Calculated results with some random noise added

orthorhombic HfO2 in Pca21, titanium atom occupying a hafnium lattice site neighboring an aluminum atom occupying a hafnium lattice site (Ti_Hf–Al_Hf)
functional: approximate HSE06 hybrid DFT
binding energy of the complex for Al_Hf^{-1} + Ti_Hf^{-1} -> (Al_Hf–Ti_Hf)^{-2} (isolated defects minus complex): 0.02 eV

cuprite Cu2O, magnesium atom occupying a copper lattice site neighboring a chlorine atom occupying an oxygen lattice site (Mg_Cu–Cl_O)
functional: approximate HSE06 hybrid DFT
remark: Cl_O–Mg_Cu(0) can rearrange into a lower defect; Cl_O–Mg_Cu can rearrange into a lower defect
binding energy of the complex for neutral pair from neutral constituents (isolated defects minus complex): 1.2 eV